Rough figures, taken from calculations and perturbed at random.

Turning to a Σ7 twist (111) grain boundary in Rh with H in hole 1 and S in hole 3 and H for its roomy atom and P for its tight atom, the approximate r²SCAN (Ansatz, relaxing) grain boundary segregation energy per defect amounts to about -0.61 eV.
The n-type Schottky barrier height obtained with approximate r²SCAN with HSE06 band edges for HfNi2Si2 in contact with BeTe (001) (remark: this method failed its lab check) is about 2.50 eV.
Within the approximate DFT (r2SCAN) approximation, the minimum computed energy of the pair at 4.51 Å relative to the pair at its shortest separation (total charge +1) for Al on Ga's site next to Sn on Ga's site in InGaZnO4 (P2/m, an ordered alloy) takes the value about -0.1 eV.
Next is a F_O-O_i pair in cubic yttria (remark: the host may rearrange around F_O–O_i(0)), where approximate hybrid DFT (HSE06) puts the binding energy of the complex (positive if bound) for neutral defects at about 3.15 eV.
Applied to vacancy-assisted diffusion of substitutional rhenium on platinum sites in fcc platinum, approximate DFT (r2SCAN) gives the energy of the highest saddle point for an impurity jump as about 2.3 eV.
Based on approximate r²SCAN+rVV10 with HSE06 band edges, the conduction band offset E_c(Mg2Ge) − E_c(Mg4Ta2O9) for cubic Mg2Ge (111) on a trigonal Mg4Ta2O9 (0001) substrate is estimated at 0.17 eV.
The approximate DFT (r2SCAN) number for the migration barrier in the (0 0 1) plane of Be migration by the vacancy mechanism in AlN (P63mc, wurtzite, on Al's site, paired with a vacancy of Al, charge -4) (remark: The guest and the vacancy have formal charges of one sign, so they may repel, and be kept together only by the definition) is about 2.37 eV.
For the grain boundary segregation energy per defect of the Mo Σ5(310) GB with C and O interstitials at sites 1 and 2, respectively, and C substituting for Mo at the small-volume site, approximate r²SCAN (Ansatz, on a learned potential's structure, grain ang: 15, mesh ang: 32, relaxed ang: 10) yields about -2.1 eV.
In approximate PBE0, the ε(0/1+) − E_v associated with Sc on Zr's site next to a vacancy of O in monoclinic ZrO2 (P21/c) is 4.36 eV.
Question: For a S_P-Te_P pair in cubic gallium(III) phosphide (remark: the host may rearrange around S_P–Te_P(0)), what is the binding energy of the complex (positive if bound) for neutral defects in approximate hybrid DFT (HSE06)? Answer: 0.55 eV.
Result for C on O's site next to interstitial Cu in α-Al2O3 (R-3c) (remark: the host may rearrange around C_O–Cu_i(-3); the host may rearrange around Cu_i(-1); a level of C_O–Cu_i may be missing), approximate DFT (r2SCAN) level, binding energy of the complex (positive if bound) for C_O (q = -2) + Cu_i (q = -1) ⇌ (C_O-Cu_i) (q = -3): about 1.1 eV.
Going by approximate hybrid DFT (HSE06), the impurity energy on the Ga sublattice in the fourth atomic plane of In0.5Ga0.5P, referenced to the principal interfacial site for Sn in place of Al, Ga or In at the interface of In0.5Al0.5P on In0.5Ga0.5P(001) (1.55×10¹⁴ per cm²) should be -0.01 eV.
The approximate r²SCAN+rVV10 with HSE06 band edges prediction for the valence band offset E_v(WSeTe) − E_v(MoSeS) of the MoSeS/WSeTe vdW heterojunction (remark: this method failed a lab check: barrier for holes) is 1.6 eV.
